formula & space group & theory & ε(0) \\
\hline
PbPr2O4 & Fd-3m & ML-r2SCAN meta-GGA & 21.9 \\
K2Zn2PbSe2S4 & C2/m & ML-r²SCAN and r²SCAN+rVV10 & 13.1 \\
SbPO4 & I41/amd & ML-HSE06 hybrid DFT & 29.6 \\
MgIn2GeAs4 & I-42m & ML-HSEsol & 13.0 \\
Fr3Al2Cl9 & Pnma & ML-r²SCAN+rVV10 & 5.70 \\
Bi2Cu2O5 & P42/m & ML-r²SCAN and r²SCAN+rVV10 & 19.4 \\
Na2(SH)(SeH) & Pmc2_1 & ML-r2SCAN meta-GGA & 6.37 \\
CaNd2Ta4N10 & R3m & ML-r2SCAN meta-GGA & 87 \\